* amorphous Ga₃₈Ge₈As₂₄Se₃₀: ML-r²SCAN+rVV10 (remark: a learned potential made the glass) Young's modulus 52.5 GPa
* amorphous (SnO₂)₀.₇₉(GeO₂)₀.₂₁: ML-r²SCAN+rVV10 (remark: a learned potential made the glass) Young's modulus 113 GPa
* amorphous Hf34Al33Sn22In11 oxide: ML-r²SCAN+rVV10 (remark: a learned potential made the glass) Young's modulus 142 GPa
* amorphous (SiO₂)₀.₆₆₇(Ga₂O₃)₀.₃₃₃: ML-r²SCAN+rVV10 (remark: a learned potential made the glass) Young's modulus 69 GPa
* amorphous Si29As20B9Te42: ML-r²SCAN+rVV10 (remark: a learned potential made the glass) Young's modulus 26.1 GPa
* amorphous (SiO₂)₀.₆₁₃(TeO₂)₀.₃₁₂(Bi₂O₃)₀.₀₇₅: ML-r²SCAN+rVV10 (remark: a learned potential made the glass) Young's modulus 54 GPa
* amorphous Sr₀.₅₈Lu₀.₄₂O₁.₁₂₁N₀.₀₅₉: ML-r²SCAN+rVV10 (remark: a learned potential made the glass) Young's modulus 70 GPa
* amorphous Sc53Si47 oxide: ML-r²SCAN+rVV10 (remark: a learned potential made the glass) Young's modulus 96 GPa